At the ML-r2SCAN+rVV10 level, the (100) face of Ag1 Hg1 I1 S1 (Pmma) shows a surface energy σ of 0.30 J m-2. According to ML-r2SCAN, the (100) surface of Sc3PtAg2 (P4/mmm) has a surface energy σ of 1.48 J m-2. At the ML-r2SCAN+rVV10 level, the (10-17) surface of VSb2Te4 (R-3m) shows a surface energy σ of 0.37 J m-2. According to ML-r2SCAN, the (010) face of C2 Se1 Zr4 (Pmn2$_1$) has a surface energy σ of 1.34 J m-2.